# Surrogate-model predictions for materials that may not exist

amorphous Co71Cu16Si13 oxide / ML-DFT-r2SCAN (remark: a learned potential made the glass) / static dielectric constant: 11.7
a-Sb-Te-Se-Nb (35 at.% Te, 20 at.% Se and 10 at.% Nb, balance Sb) / ML-DFT-r2SCAN (remark: a learned potential made the glass) / static dielectric constant: 36.6